Estimated by a model fitted to DFT

## CuAu(101) on YPO4(100) (zircon structure)
surrogate r²SCAN+rVV10 results
remark: this method failed a lab check: a work of adhesion's change between two substrates
interfacial work of separation: 0.72 J/m2

## P63/mmc C(0001) on Pm-3m YPd3(100)
surrogate r²SCAN+rVV10 results
interfacial work of separation: 0.73 J/m2